ML estimates for materials that may not exist (not first-principles results).

[ML-r2SCAN] monoclinic C8H7N3O(110) surface [P2_1/c, no. 14]: predicted gap at face = 2.74 eV
[ML-r2SCAN+rVV10] hexagonal RbHoTe2(10-11) surface [P6_3/mmc, no. 194] (remark: 4f levels left out): predicted gap at face = 1.59 eV
[ML-r2SCAN+U] triclinic Mn2(CO3)3(010) surface [P1, no. 1]: predicted gap at face = 0.81 eV
[ML-r2SCAN] monoclinic LiZrTi2AsO9(100) surface [P2/c, no. 13]: predicted gap at face = 2.92 eV
[ML-r2SCAN+rVV10] Rb2ZnCl4 [P-3], (120) surface: predicted gap at face = 4.83 eV
[ML-r2SCAN] tetragonal LuAsO4(110) surface [I4_1/amd, no. 141]: predicted gap at face = 4.25 eV
[ML-r2SCAN+rVV10] rhombohedral KLaTe2(10-14) surface [R-3m, no. 166]: predicted gap at face = 1.81 eV
[ML-r2SCAN] orthorhombic KAsO3(100) surface [Pnma, no. 62]: predicted gap at face = 3.74 eV
[ML-r2SCAN] SrMn2O4 [I41/a], (110) surface: predicted gap at face = 1.28 eV
[ML-r2SCAN+U] orthorhombic YCuO2(001) surface [Pmmn, no. 59]: predicted gap at face = 1.69 eV
[ML-r2SCAN] tetragonal YGd2O4Br(102) surface [P4/mmm, no. 123]: predicted gap at face = 3.47 eV
[ML-r2SCAN] monoclinic CaSn(PO4)2(31-1) surface [C2/m, no. 12]: predicted gap at face = 3.48 eV
[ML-r2SCAN] orthorhombic RbTaV2O8(210) surface [Pnma, no. 62]: predicted gap at face = 2.37 eV
[ML-r2SCAN+U] trigonal CsCr3O8(0001) surface [P-3, no. 147]: predicted gap at face = 1.77 eV
[ML-r2SCAN+U] monoclinic GaBO4(11-1) surface [P2_1/c, no. 14]: predicted gap at face = 3.04 eV
[ML-r2SCAN] hexagonal In2(HPO3)3(10-10) surface [P6_3/m, no. 176]: predicted gap at face = 4.33 eV
[ML-r2SCAN+U] monoclinic Rb2AgVCl6(010) surface [C2/m, no. 12]: predicted gap at face = 1.01 eV
[ML-r2SCAN+rVV10] tetragonal Os(SbO3)4(110) surface [P4_2/n, no. 86]: predicted gap at face = 0.21 eV
[ML-r2SCAN] Ac2P4O13 [C2/c], (20-1) surface: predicted gap at face = 5.18 eV
[ML-r2SCAN] CaPt2P2 [P3221], (02-21) surface: predicted gap at face = 0.20 eV
[ML-r2SCAN+rVV10] tetragonal SrNb2Ga2Co2O11(103) surface [I4_1/acd, no. 142]: predicted gap at face = 2.00 eV
[ML-r2SCAN] orthorhombic CaYCuSe2S(001) surface [Cmcm, no. 63]: predicted gap at face = 1.04 eV
[ML-r2SCAN+U] tetragonal Sc2MnO4(100) surface [I4/mmm, no. 139]: predicted gap at face = 1.63 eV
[ML-r2SCAN] orthorhombic NaTb2RuRhO7(012) surface [Pcca, no. 54] (remark: 4f levels left out): predicted gap at face = 0.11 eV